## KrF2 (112) [I4/mmm]/MgSe (100) [Fm-3m]
ML-r2SCAN+rVV10 results
remark: this method failed a lab check
work of separation W_sep: 1.85 J/m2